ML estimates for real and hypothetical materials:

* Cs$_{3}$BaF$_{6}$ (space group C2/m, monoclinic): ML-r²SCAN+U effective mass of electrons 10.4 m_0
* Mg2CaSe3 (space group P-3m1): ML-r²SCAN+rVV10 effective mass of electrons 0.40 m_0
* Ba2CaGa2P2N2 (space group P21/c): ML-r²SCAN+rVV10 effective mass of electrons 0.56 m_0
* C$_{6}$H$_{14}$N$_{2}$O$_{2}$Si (space group P-1, triclinic): ML-r²SCAN+rVV10 effective mass of electrons 3.1 m_0
* Mg$_{2}$PaZnNi$_{8}$Mo$_{2}$O$_{18}$ (space group R3m, rhombohedral): ML-r²SCAN+U effective mass of electrons 5.4 m_0
* Sr$_{9}$Gd$_{2}$Zn$_{4}$O$_{14}$ (space group C2/m, monoclinic): ML-r²SCAN effective mass of electrons 0.72 m_0
* Hf$_{2}$Rh$_{2}$BiAs (space group Pm, monoclinic): ML-r²SCAN effective mass of electrons 0.189 m_0
* Ca$_{5}$Y$_{2}$O$_{8}$ (space group C2, monoclinic): ML-r²SCAN effective mass of electrons 0.70 m_0
* Li$_{2}$PdF$_{6}$ (space group P4$_{2}$/mnm, tetragonal): ML-r²SCAN effective mass of electrons 3.7 m_0
* Cu$_{3}$(SeO$_{3}$)$_{2}$Cl$_{2}$ (space group C2/m, monoclinic): ML-r²SCAN+rVV10 effective mass of electrons 3.1 m_0
* RbGdNiO$_{3}$ (space group Cmcm, orthorhombic): ML-r²SCAN+U effective mass of electrons 9.0 m_0
* Ni$_{2}$VRe$_{2}$AsO$_{14}$ (space group P-31c, trigonal): ML-r²SCAN+U effective mass of electrons 6.3 m_0
* Be$_{2}$Si$_{5}$N$_{8}$ (space group P-42m, tetragonal): ML-r²SCAN effective mass of electrons 0.46 m_0
* LiKPdF$_{6}$ (space group P4$_{2}$/m, tetragonal): ML-r²SCAN effective mass of electrons 8.3 m_0
* CaLa$_{2}$SnN$_{4}$ (space group P1, triclinic): ML-r²SCAN effective mass of electrons 0.66 m_0
* Ti$_{2}$Mn$_{2}$CoRhSi$_{2}$ (space group P-4m2, tetragonal): ML-r²SCAN effective mass of electrons 1.21 m_0
* P$_{4}$Te$_{3}$Se$_{3}$ (space group R3m, rhombohedral): ML-r²SCAN+rVV10 effective mass of electrons 0.230 m_0
* Zn$_{4}$Se$_{3}$S (space group P-43m, cubic): ML-r²SCAN effective mass of electrons 0.154 m_0
* MnAl$_{2}$I$_{2}$Br$_{6}$ (space group C2/m, monoclinic): ML-r²SCAN+U+rVV10 effective mass of electrons 5.1 m_0
* KTlZnCl$_{4}$ (space group P-1, triclinic): ML-r²SCAN+rVV10 effective mass of electrons 1.03 m_0
* La2Ta2O7Br2 (space group C2/m): ML-r²SCAN, without spin-orbit coupling, over all directions effective mass of electrons 1.77 m_0
* Ge$_{5}$H$_{13}$AuF$_{6}$ (space group P2$_{1}$/c, monoclinic): ML-r²SCAN+rVV10 effective mass of electrons 1.01 m_0
* CuP$_{4}$O$_{3}$Br (space group P-1, triclinic): ML-r²SCAN+rVV10 effective mass of electrons 2.13 m_0
* Cd3TeO5 (space group P3121): ML-r²SCAN, without spin-orbit coupling, over all directions effective mass of electrons 0.66 m_0
* AgSO$_{4}$ (space group Pnma, orthorhombic): ML-r²SCAN effective mass of electrons 2.8 m_0
* Sr9Np2(S3)S9 (space group P-1): ML-r²SCAN effective mass of electrons 0.76 m_0
* CsKHoF5 (space group P21/c): ML-r²SCAN effective mass of electrons 0.54 m_0
* Ag$_{7}$NbSe$_{6}$ (space group P1, triclinic): ML-r²SCAN effective mass of electrons 0.29 m_0
* Rb2NbI4Cl2 (space group C2/m): ML-r²SCAN+rVV10 effective mass of electrons 3.2 m_0
* Ba$_{3}$SnFe$_{2}$O$_{8}$ (space group P-3m1, trigonal): ML-r²SCAN effective mass of electrons 2.65 m_0
* Y2GeBrCl (space group P-1): ML-r²SCAN+rVV10 effective mass of electrons 0.43 m_0
* PbTaSbO$_{6}$ (space group P312, trigonal): ML-r²SCAN effective mass of electrons 0.59 m_0